A machine-learned model estimated all of the following values to approximate the stated functional; they are not calculations or measurements. Some random noise has been added.

Here the interface segregation energy (referenced to the dopant inside the semiconductor, negative if the best interface site attracts it) for the P-on-Ge substitution at the interface between PtSi and Ge (110) (remark: an idealized interface) is given by ML-predicted DFT-r2SCAN as -0.9 eV.
Next is the Ga-on-Si substitution at the interface that SiGe (001) forms with Sr₅Ge₃ (remark: an idealized interface), where ML-predicted DFT-r2SCAN puts the energy of segregation (dopant at the optimal interface site minus dopant in the semiconductor) at about -0.5 eV.
With the ML-predicted DFT-r2SCAN functional, the segregation energy (negative when the best interface site is more stable than a site inside the semiconductor) for B on a host lattice site in the interfacial region of Au (fcc)/Ge (111) (remark: an idealized interface) works out to 0.0 eV.
System: Pd₃P on SiGe (001) with C substituting for Si at the interface (remark: an idealized interface); functional: ML-predicted DFT-r2SCAN; interface segregation energy (referenced to the dopant inside the semiconductor, negative if the best interface site attracts it): about -0.6 eV.
Going by ML-predicted DFT-r2SCAN, the interfacial dopant segregation energy for a single Cu interstitial at the Si (110) face beneath a layer of Os (remark: an idealized interface) should be -1.4 eV.
With exchange and correlation described by ML-predicted DFT-r2SCAN, the segregation energy (negative when the best interface site is more stable than a site inside the semiconductor) for B at a site normally held by Si where Mo₃Ge meets SiGe (110) (remark: an idealized interface) is -1.1 eV.
Within ML-predicted DFT-r2SCAN, the dopant segregation energy (positive if the dopant prefers the semiconductor interior to every interface site) for the Mo interstitial placed at the Au (fcc)-on-Si (110) interface (remark: an idealized interface) comes to -1.4 eV.
For the interface segregation energy (lowest-energy interface site minus semiconductor bulk site) for an extra Zr atom between lattice sites where HfRu meets Si (001) (remark: an idealized interface), the ML-predicted DFT-r2SCAN value is -2.05 eV.
Note that the ML-predicted DFT-r2SCAN segregation energy (minimum dopant energy over interface sites minus its energy within the semiconductor) for an interstitial C atom where PdAs₂ (relaxed from COD 9012346) meets Si (001) (remark: an idealized interface) is about -2.35 eV.
Here the interface segregation energy (referenced to the dopant inside the semiconductor, negative if the best interface site attracts it) for substitutional Te on the Si site at the NiGe (MnP type)/Si (110) interface (remark: an idealized interface) is given by ML-predicted DFT-r2SCAN as -2.5 eV.
If you need the interfacial dopant segregation energy for interstitial O at the buried interface of Mo₈P₅ (relaxed from COD 1527600)-covered Si (111) (remark: an idealized interface), ML-predicted DFT-r2SCAN gives -1.1 eV.
Note that the ML-predicted DFT-r2SCAN dopant segregation energy (positive if the dopant prefers the semiconductor interior to every interface site) for an interface between Ru₂Si (Co2Si type) and Ge (110) containing the Pt_i defect (remark: an idealized interface) is -2.2 eV.
The ML-predicted DFT-r2SCAN value of the interface segregation energy (referenced to the dopant inside the semiconductor, negative if the best interface site attracts it) for Mn at an interstitial site at the plane of contact between Ir₂Si and Ge (001) (remark: an idealized interface) is -3.14 eV.
Evaluating the segregation energy for an extra Hf atom between lattice sites at the interface between YB₂ and Si (001) (remark: an idealized interface) with ML-predicted DFT-r2SCAN gives about -2.5 eV.
With exchange and correlation described by ML-predicted DFT-r2SCAN, the interfacial segregation energy for the CoSi₂/Si (111) heterointerface hosting Sb on the Si sublattice (remark: an idealized interface) is about -0.8 eV.
For B substituting for Si at the SiGe (110) face beneath a layer of Y₃Si₅ (remark: an idealized interface), we find the ML-predicted DFT-r2SCAN dopant segregation energy (positive if the dopant prefers the semiconductor interior to every interface site) to be -0.9 eV.
As for substitutional Be at the plane of contact between Lu₃Si₅ and Ge (001) (remark: an idealized interface), the segregation energy per atom (most stable interface position minus a position inside the semiconductor) with ML-predicted DFT-r2SCAN comes out at about -1.2 eV.
